These calculated values have been blurred a little, so none is exact.

With exchange and correlation described by approximate r2SCAN, the interface segregation energy with respect to a bulk-like site in Al0.25Ga0.75As for In substituting for Al or Ga at the Al0.25Ga0.75As/GaAs(001) interface (1.56×10¹⁴ per cm²) is about 0.07 eV.
Based on approximate r2SCAN, the E(impurity at interface) − E(impurity in bulk Si) for the H interstitial at the interface between Ge and the Si(001) substrate (1.69×10¹⁴ per cm²) is estimated at 0.04 eV.
The approximate r2SCAN functional places the interface segregation energy with respect to a bulk-like site in InP for Mg substituting for Al or In at the In0.5Al0.5As/InP(001) interface (1.43×10¹⁴ per cm²) at about -0.08 eV.
For reference, the approximate r2SCAN interface segregation energy with respect to a bulk-like site in Si0.75Ge0.25 for the Si0.75Ge0.25/Si(110) interface containing Cl interstitials (1.19×10¹⁴ per cm²) (remark: the alloy is an ordered stand-in) is 0.01 eV.
Method: approximate r2SCAN; property: E(impurity at interface) − E(impurity in bulk Si); structure: Sb in place of Ge or Si at the interface of Ge on Si(111) (1.95×10¹⁴ per cm²); value: about 0.05 eV.
In the approximate r2SCAN description of Ge in place of Ga or In at the interface of In0.5Ga0.5P on GaAs(001) (0.78×10¹⁴ per cm²), the interface segregation energy with respect to a bulk-like site in GaAs is about 0.1 eV.
Our approximate r2SCAN estimate of the E(impurity at interface) − E(impurity in bulk Si) for the Si0.75Ge0.25/Si(110) interface containing Cl interstitials (0.6×10¹⁴ per cm²) (remark: the alloy is an ordered stand-in) is about -0.17 eV.
Applied to carbon substituted for arsenic at the interface of Al0.5Ga0.5As grown on GaAs(001) (1.56×10¹⁴ per cm²), approximate HSE06 gives the interface segregation energy with respect to a bulk-like site in GaAs as -0.24 eV.
The E(impurity at interface) − E(impurity in bulk Ge) obtained with approximate r2SCAN for Li as an interstitial at the interface of Si0.5Ge0.5 on Ge(001) (0.78×10¹⁴ per cm²) (remark: the alloy is an ordered stand-in) is about 0.0 eV.
Within the approximate HSE06 approximation, the interface segregation energy with respect to a bulk-like site in GaAs for Cu as an interstitial at the interface of In0.25Ga0.75As on GaAs(001) (1.56×10¹⁴ per cm²) takes the value about -0.07 eV.
When the GaAs/Ge(001) interface containing F interstitials (1.55×10¹⁴ per cm²) is treated with approximate HSE06, the interface segregation energy with respect to a bulk-like site in GaAs is -0.3 eV.
Within approximate r2SCAN, the E(impurity at interface) − E(impurity in bulk Ge) for Si0.5Ge0.5 on Ge(001) with a substitutional Bi impurity (Ge or Si site) at the interface (1.55×10¹⁴ per cm²) (remark: the alloy is an ordered stand-in) comes to about 0.0 eV.
We report the approximate HSE06 interface segregation energy with respect to a bulk-like site in Si0.75Ge0.25 for Sn substituting for Ge or Si at the Si0.75Ge0.25/Si(110) heterointerface (1.19×10¹⁴ per cm²) (remark: the alloy is an ordered stand-in) as about -0.01 eV.
Based on approximate HSE06, the E(impurity at interface) − E(impurity in bulk Si) for substitutional P on Ge or Si sites at the Ge/Si(111) interface (1.95×10¹⁴ per cm²) is estimated at about 0.06 eV.
Approximate r2SCAN predicts the interface segregation energy with respect to a bulk-like site in In0.5Ga0.5P for N substituting for As or P at the In0.5Ga0.5P/GaAs(001) interface (0.78×10¹⁴ per cm²) to be 0.0 eV.
At the approximate HSE06 level, the interface segregation energy with respect to a bulk-like site in Si0.75Ge0.25 for the Si0.75Ge0.25/Si(110) interface containing Br interstitials (1.19×10¹⁴ per cm²) (remark: another sort of site lies lower; the alloy is an ordered stand-in) is 0.0 eV.
